Task: estimate the ML-r2SCAN shifted to the HSE06 gap + spin-orbit coupling result for triclinic Ti4Cs8Te3SeS8 [P-1].
Answer: zero-frequency electronic refractive index 2.17

Task: estimate the ML-r2SCAN result for triclinic TaSrF7 [P-1].
Answer: mdh* 13.0 m_e

Q: What does ML-r2SCAN+U give for the (001) surface of MnFeSi2O6 [C2/c]?
A: The mean of the two principal surface stresses (tension positive) is 2.09 N/m.

Task: estimate the ML-r2SCAN result for cubic Cu4SnYb [F-43m].
Answer: intensity reflection coefficient at 650 nm 63.3 %

Q: What does ML-r2SCAN give for tetragonal Sr4Pt5Pd4 [I4/m]?
A: The intensity reflection coefficient at 550 nm is 51.0 %.

Task: estimate the ML-r2SCAN+rVV10 result for C22H20N2O18U2 [Pccm].
Answer: Ranganathan–Ostoja-Starzewski anisotropy index 6.5

Q: What does ML-r2SCAN give for monoclinic Hf3B2Sn4 [C2/m]?
A: The mean acoustic wave velocity is 2.61 km s⁻¹.

Task: estimate the ML-HSE06 result for monoclinic sodium tellurate [C2/m].
Answer: estimated direct band gap 3.91 eV

Q: What does ML-r2SCAN give for Y5CoIr4 [P4/mmm]?
A: The unscreened Drude plasma energy is 3.67 eV.

Task: estimate the ML-r2SCAN result for tetragonal Rh2In9Y4Ce2 [P4/mmm].
Answer: atomic volume 24.6 Å^3/atom

Q: What does ML-r2SCAN+rVV10 and r2SCAN give for monoclinic yttrium sesquibromide [C2/m]?
A: The conduction-band polaron mass is 1.79 m_e.

Q: What does ML-r2SCAN give for cubic IrCoHfY [F-43m]?
A: The fraction of daylight transmitted by a 10-nm-thick film is 26.5 %.

Task: estimate the ML-r2SCAN result for monoclinic La6Sb2Bi [C2/m].
Answer: estimated SOC-corrected band gap 0.00 eV

Task: estimate the ML-r2SCAN+rVV10 result for AuZrTe2 [P21/m].
Answer: formation energy with SOC -0.68 eV/atom

Task: estimate the ML-r2SCAN+U shifted to the HSE06 gap result for monoclinic VCa2SbO6 [P21/m].
Answer: estimated absorption onset relative to the band gap 0.193 eV

Task: estimate the ML-r2SCAN result for hexagonal LiScLa [P-62m].
Answer: 33 component of the elastic stiffness tensor in Voigt notation 49 GPa